Estimates for ideal, clean interfaces

I4/mmm K2UO4(001) on R-3m Ca2PI(10-14) / estimated r2SCAN+rVV10 / work of separation: 0.68 J/m²
HfTe₅(010) (Cmcm) deposited on RuP₂(010) (Pnnm) / estimated r2SCAN+rVV10 (remark: this method failed a lab check: work of separation) / work of separation: 0.45 J/m²
PdCoO₂(0001) (R-3m) deposited on NbGe₂(10-11) (P6₂22) / estimated r2SCAN+rVV10 / work of separation: 4.35 J/m²
HfW₂(110) (Fd-3m) deposited on YPt₂(110) (Fd-3m) / estimated r2SCAN+rVV10 / work of separation: 5.07 J/m²
Nb₂Se₃(10-1) (P2₁/m) deposited on CuBr(110) (F-43m) / estimated r2SCAN+rVV10 (remark: this method failed a lab check: work of separation) / work of separation: 0.29 J/m²
R-3 Mo3Te4(01-12) on Fm-3m Co(110) / estimated r2SCAN+rVV10 / work of separation: 1.9 J/m²
Fm-3m ScS(100) on Fm-3m HoS(100) / estimated r2SCAN+rVV10 / work of separation: 1.72 J/m²
CuSe₂(101) (Pnnm) deposited on YSi₂(001) (I4₁/amd) / estimated r2SCAN+rVV10 / work of separation: 1.77 J/m²
Ir(100) (Fm-3m) deposited on ScB₂(11-20) (P6/mmm) / estimated r2SCAN+rVV10 / work of separation: 5.44 J/m²
CuAlSe₂(101) (I-42d) deposited on Bi₂O₂Se(101) (I4/mmm) / estimated r2SCAN+rVV10 / work of separation: 0.59 J/m²
Pb(111) on Mo2N(101) (anti-anatase structure) / estimated r2SCAN+rVV10 (remark: this method has passed no lab check, and failed one on pairs that react) / work of separation: 1.7 J/m²
Ag(110) (Fm-3m) deposited on K₂S(110) (Fm-3m) / estimated r2SCAN+rVV10 (remark: this method failed a lab check: work of separation) / work of separation: 0.74 J/m²
Cu₂CdSiTe₄(110) (I-42m) deposited on BaZnOS(110) (Cmcm) / estimated r2SCAN+rVV10 / work of separation: 0.73 J/m²
Fm-3m GeTe(100) on P-3m1 Hf2N2S(0001) / estimated r2SCAN+rVV10 / work of separation: 0.69 J/m²
ScSe(100) (Fm-3m) deposited on RbCl(110) (Fm-3m) / estimated r2SCAN+rVV10 (remark: this method failed a lab check: work of separation) / work of separation: 0.29 J/m²
AlSb(110) (F-43m) deposited on GaO₂H(100) (Pnma) / estimated r2SCAN+rVV10 / work of separation: 0.83 J/m²
P63/mmc Mg(10-10) on I41md TaAs(101) / estimated r2SCAN+rVV10 / work of separation: 1.82 J/m²
CrB₄(101) (Pnnm) deposited on GaAs(100) (F-43m) / estimated r2SCAN+rVV10 (remark: this method failed a lab check: work of separation) / work of separation: 1.88 J/m²
P63/mmc VP(10-10) on Fm-3m CaS(100) / estimated r2SCAN+rVV10 (remark: this method failed a lab check: work of separation) / work of separation: 0.39 J/m²
Mo(100) (Im-3m) deposited on Hf₃Si₂(100) (P4/mbm) / estimated r2SCAN+rVV10 / work of separation: 4.82 J/m²
LaAlO₃(0001) (R-3c) deposited on MgB₉N(0001) (R-3m) / estimated r2SCAN+rVV10 / work of separation: 1.76 J/m²
Im-3m Nb(110) on P-3m1 AgScSe2(10-10) / estimated r2SCAN+rVV10 (remark: this method failed a lab check: work of separation) / work of separation: 2.37 J/m²
P6/mmm NbAu2(11-20) on Fm-3m Au(100) / estimated r2SCAN+rVV10 / work of separation: 3.07 J/m²
BiTi₈O₇(010) (Cmmm) deposited on LaB₆(111) (Pm-3m) / estimated r2SCAN+rVV10 / work of separation: 1.13 J/m²